{"compound": "non-crystalline As29Si11Ge11Se49", "method": "ML-r2SCAN+rVV10", "remark": "a learned potential made the glass", "Young's modulus [GPa]": 17.7}
{"compound": "non-crystalline Ge54Si13Se33", "method": "ML-r2SCAN+rVV10", "remark": "a learned potential made the glass", "Young's modulus [GPa]": 52.1}
{"compound": "amorphous C37H29Si34 at 1.795 g/cm³", "method": "ML-r2SCAN+rVV10", "remark": "a learned potential made the glass", "Young's modulus [GPa]": 96}
{"compound": "non-crystalline Si0.79Ge0.12Mg0.09O0.605N0.87", "method": "ML-r2SCAN+rVV10", "remark": "a learned potential made the glass", "Young's modulus [GPa]": 168}
{"compound": "amorphous Sb29In10Se61", "method": "ML-r2SCAN+rVV10", "remark": "a learned potential made the glass", "Young's modulus [GPa]": 22.6}
{"compound": "amorphous Ti56Zr28Al16 oxide", "method": "ML-r2SCAN+rVV10", "remark": "a learned potential made the glass", "Young's modulus [GPa]": 133}
{"compound": "non-crystalline Hf0.79Si0.14Sc0.07O1.579N0.257", "method": "ML-r2SCAN+rVV10", "remark": "a learned potential made the glass", "Young's modulus [GPa]": 144}
{"compound": "non-crystalline Li0.85Y0.15O0.575N0.05", "method": "ML-r2SCAN+rVV10", "remark": "a learned potential made the glass", "Young's modulus [GPa]": 78}
{"compound": "non-crystalline Si0.58Y0.29Ga0.13O0.876N0.609", "method": "ML-r2SCAN+rVV10", "remark": "a learned potential made the glass", "Young's modulus [GPa]": 128}
{"compound": "non-crystalline Sb33As25Se42", "method": "ML-r2SCAN+rVV10", "remark": "a learned potential made the glass", "Young's modulus [GPa]": 21.2}
{"compound": "non-crystalline 49.6Ta2O5–21.4Al2O3–18.8ZnO–10.3ZrO2 (mol%)", "method": "ML-r2SCAN+rVV10", "remark": "a learned potential made the glass", "Young's modulus [GPa]": 103}
{"compound": "amorphous Si59Zr31Mo10 oxide", "method": "ML-r2SCAN+rVV10", "remark": "a learned potential made the glass", "Young's modulus [GPa]": 71}
{"compound": "non-crystalline Ta30Ba13Te57", "method": "ML-r2SCAN+rVV10", "remark": "a learned potential made the glass", "Young's modulus [GPa]": 32.4}
{"compound": "non-crystalline As43S43Se14", "method": "ML-r2SCAN+rVV10", "remark": "a learned potential made the glass", "Young's modulus [GPa]": 14.9}
{"compound": "non-crystalline Ga11As12Te77", "method": "ML-r2SCAN+rVV10", "remark": "a learned potential made the glass", "Young's modulus [GPa]": 20.5}
{"compound": "non-crystalline 63Nb2O5–37Al2O3 (mol%)", "method": "ML-r2SCAN+rVV10", "remark": "a learned potential made the glass", "Young's modulus [GPa]": 86}